ML estimates for possibly hypothetical materials (not first-principles results):

[ML-DFT-r2SCAN] amorphous As0.35Ga0.33Ge0.32 (remark: a learned potential made the glass): static dielectric constant ε0 = 19.3
[ML-DFT-r2SCAN] melt-quenched amorphous 89.6HfO2-4.2Al2O3-6.2ZnO (mol%) (remark: a learned potential made the glass): static dielectric constant ε0 = 18.3
[ML-DFT-r2SCAN] amorphous Si71Se29 oxide (remark: a learned potential made the glass): static dielectric constant ε0 = 4.76
[ML-DFT-r2SCAN] amorphous Ba0.7P0.19Mg0.11O1.28 (remark: a learned potential made the glass): static dielectric constant ε0 = 14.6
[ML-DFT-r2SCAN] amorphous Sb16As14Ga2Se68 (remark: a learned potential made the glass): static dielectric constant ε0 = 16.7
[ML-DFT-r2SCAN] amorphous silicon-carbon-hydrogen (39 at.% Si, 35 at.% C and 26 at.% H, 2.361 g/cm3) (remark: a learned potential made the glass): static dielectric constant ε0 = 8.9
[ML-DFT-r2SCAN] amorphous Si0.68Ni0.26H0.06 (2.323 g/cm3) (remark: a learned potential made the glass): static dielectric constant ε0 = 17.3
[ML-DFT-r2SCAN] amorphous S0.54Ge0.32Nb0.14 (remark: a learned potential made the glass): static dielectric constant ε0 = 13.4
[ML-DFT-r2SCAN] amorphous Zr70Hf18Si12 oxynitride with 44% N (remark: a learned potential made the glass): static dielectric constant ε0 = 25.5
[ML-DFT-r2SCAN] amorphous Hf0.63Ta0.19Al0.18O2 (remark: a learned potential made the glass): static dielectric constant ε0 = 17.4
[ML-DFT-r2SCAN] amorphous hafnium zirconium oxynitride (Zr/(Hf+Zr) = 0.41, N/(N+O) = 0.13) (remark: a learned potential made the glass): static dielectric constant ε0 = 22.9
[ML-DFT-r2SCAN] amorphous Si0.51B0.26Li0.23O1.53 (remark: a learned potential made the glass): static dielectric constant ε0 = 4.75
[ML-DFT-r2SCAN] amorphous S0.63Ge0.23As0.14 (remark: a learned potential made the glass): static dielectric constant ε0 = 6.79
[ML-DFT-r2SCAN] amorphous Si94W6 oxide (remark: a learned potential made the glass): static dielectric constant ε0 = 3.99
[ML-DFT-r2SCAN] amorphous Sr83Mn10Hf7 oxynitride with 34% N (remark: a learned potential made the glass): static dielectric constant ε0 = 15.5
[ML-DFT-r2SCAN] amorphous silicon-boron-nitrogen-hydrogen (12 at.% Si, 7 at.% B, 40 at.% N and 41 at.% H, 2.581 g/cm3) (remark: a learned potential made the glass): static dielectric constant ε0 = 6.41